Every entry in this file is a machine-learned estimate of what the listed functional would return, not a calculated or measured result. Some random noise has been added.

Surrogate HSE06 neutral-interstitial binding energy for a single Bi4V defect in diamond-cubic Ge (Fd-3m) with Pt at an interstitial site attached: 0.9 eV.
System: the B-S pair (B_Ge–S_Ge) in zinc blende SiGe (ordered alloy phase); functional: surrogate HSE06; pair binding energy (energy cost of separating the pair) for neutral pair from neutral constituents: about 1.13 eV.
For a vacancy of Ge next to Y on Ge's site in zinc-blende SiGe (F-43m, an ordered alloy), the Eb (neutral pair from neutral constituents, positive means attraction) at the surrogate HSE06 level of theory is 3.14 eV.
Surrogate HSE06 | Ba_Ge–Ni_Ge in zinc-blende Si₀.₅Ge₀.₅ (ordered arrangement of the alloy atoms) | E_bind (neutral pair from neutral constituents, positive if bound) | 1.35 eV
For a pair made of a Na interstitial defect and Na replacing Si (Na_i–Na_Si) in zinc-blende Si0.5Ge0.5 (compositionally ordered alloy), the E_bind for neutral pair from neutral constituents (energy released on pairing) at the surrogate HSE06 level of theory is about 1.8 eV.
For the Eb (energy released on pairing) for neutral pair from neutral constituents for interstitial Co next to interstitial Sc in diamond cubic Si (Fd-3m), the surrogate HSE06 value is 1.43 eV.
[surrogate HSE06] The binding energy for neutral pair from neutral constituents (energy cost of separating the pair) for the (Pt<sub>i</sub> + S<sub>i</sub>) complex in diamond-cubic germanium is about 0.8 eV.
For the binding energy of the added interstitial for the Au interstitial trapped by a vacancy decorated with two Mg on adjacent substitutional sites in α-Ge (remark: all defects neutral), the surrogate HSE06 value is 3.8 eV.
Applied to diamond cubic Si (Fd-3m) containing the Cu interstitial attached to a cluster of one As substituted next to a vacancy, surrogate HSE06 gives the trap binding energy (last interstitial only, all species neutral, positive if trapped) as about 4.06 eV.
For an Au–Na defect pair (Au$_{\mathrm{Ge}}$–Na$_{\mathrm{i}}$) in α-germanium, surrogate HSE06 gives the binding energy (neutral defects, energy released on pairing) as 1.2 eV.
